| crystal | space group | theory | electrical resistivity times electron mean free path (ρ·λ) for transport along the best axis [×10⁻¹⁶ Ω m²] |
|---|---|---|---|
| rhombohedral N$_4$SrTa$_3$ | #166 | ML-DFT-r2SCAN | 11.1 |